Estimated by a model fitted to DFT

crystal  symmetry  system  functional  remark  result
bulk hexagonal BN  -  first-neighbour pair formed by Nb substituting for B and Ta occupying one B site  estimated HSE06  shallow levels aren't counted  CBM-referenced depth of ε(+3/+2) 4.75 eV
monoclinic ZrO2  P21/c  La_Zr-V_Zr pair  surrogate HSE06  shallow levels aren't counted  location of ε(-1/-3) above the valence band edge 2.13 eV
quartz-type GeO2  -  single F interstitial adjacent to the K-on-Ge substitution  ML-HSE06  -  binding energy at E_F = the host's own trapped hole's level 0.65 eV
zinc-blende ZnS  -  interstitially diffusing Co carrying total charge 0  ML-r2SCAN  -  diffusion barrier 0.4 eV
gallium(III) phosphide  -  vacancy on the phosphorus sublattice neighboring vanadium in an interstitial position  ML-HSE06 hybrid DFT  -  binding energy (positive if they attract) (v_P(-2) + vanadium_i(0) → v_P–vanadium_i(-2)) 2.48 eV
alpha-quartz SiO2  P3221  P_Si-C_i complex  ML-HSE06  -  pair binding energy at total charge +2 -1.01 eV
wurtzite ZnO  -  K at a site normally held by Zn and a single Fe interstitial on neighbouring sites  ML-HSE06  -  complex binding energy for total charge +1 1.41 eV
zinc-blende ZnSe  F-43m  tellurium at a selenium site beside a Be_Zn substitution  ML-predicted HSE06  shallow levels aren't counted  depth of the +2/0 level below the CBM 2.35 eV
zinc-blende GaAs  -  Na on Ga's site next to interstitial Li  surrogate HSE06  -  binding energy (positive if they attract) (Fermi level at the valence band's top) 0.47 eV
4H-SiC  P63mc  nearest-neighbor pair of an extra, interstitial hydrogen atom and a Mg_C substitution  estimated HSE06  shallow levels aren't counted  +2/+1 charge-state transition energy above the VBM 0.39 eV
AlAs  -  complex of a B-on-Al substitution and an interstitial vanadium atom  ML-predicted hybrid DFT (HSE06)  shallow levels aren't counted  trap level E_t − E_v (+1/0) 1.66 eV
cubic Sc2O3  -  complex of substitutional S on the O sublattice and a Zr_Sc substitution  surrogate HSE06  shallow levels aren't counted  ε(+5/+3) above the valence band maximum 1.03 eV
bulk 2H-WSe2  -  Ti atom occupying a W site beside Hf replacing a W atom  ML-predicted HSE06  shallow levels aren't counted  transition level above valence band (0/-1) 0.17 eV
TiO2  I41/amd  Au interstitial [-1], anatase  ML-HSE06  -  migration barrier 1.03 eV
Al2O3  -  interstitial Se atom, q = 0, corundum  ML-estimated r2SCAN  -  hopping barrier for long-range diffusion 1.56 eV
zinc-blende InP  F-43m  H interstitial immediately neighbouring an interstitial Ni atom  estimated HSE06  shallow levels aren't counted  +1/-1 level relative to the VBM 1.23 eV